ML-r2SCAN with HSE06 band edges predicts that N on O's site in Y3AlO6 (Cmc21) (remark: further charges may be stable) has a transition level ε(0/+) measured from the VBM of 1.63 eV.
ML-HSE gives Cd on Na's site in NaCdP (P4/nmm) (remark: further charges may be stable) a transition level ε(0/+) measured from the VBM of 1.11 eV.
ML-r2SCAN with HSE06 band edges gives the Sr_Mn defect in SrMn3HfN5 (#36) (remark: further charges may be stable) a transition level ε(0/+) measured from the VBM of 0.73 eV.
ML-r2SCAN with HSE06 band edges gives the W_Nb defect in SnNb2O6 (#15) (remark: further charges may be stable) a transition level ε(0/+) measured from the VBM of 1.92 eV.